RaCa2MgSi2O8 (space group P-3) by ML-r2SCAN → high-frequency dielectric constant 3.12
RhPt6Ga (space group Fmmm, no. 69) by ML-r2SCAN → bulk modulus K 251 GPa
amorphous Si74Sc26 oxide by ML-r2SCAN (remark: a learned potential made the glass) → per-atom formation energy -3.08 eV/atom
ordered Sr0.5Ca0.5Ti2PtO6 (space group P-1, no. 2) by ML-r2SCAN → ΔHf -2.77 eV/atom
CsAlI4 (space group P-62m, no. 189) by ML-r2SCAN (remark: without LO-TO splitting) → ω_max(Γ) 361 1/cm
YOI (space group R-3m, no. 166) by ML-r2SCAN → orientation-averaged linear expansion coefficient α(300 K) 13.9 10⁻⁶/K
amorphous N53As41C6 (2.666 g/cm3) by ML-r2SCAN (remark: a learned potential made the glass) → ε(0) 12.1
cubic InTe(110) on orthorhombic AlInN2(100) [wurtzite (11-20)] by ML-r2SCAN+rVV10 with HSE06 band edges (remark: this method failed a lab check) → Schottky barrier Φn 0.72 eV